formula  method  remark  electron barrier [eV]
PdSe2 monolayer/NbN(100) interface  ML-r²SCAN+rVV10 with HSE06 band edges  this method failed a lab check  0.85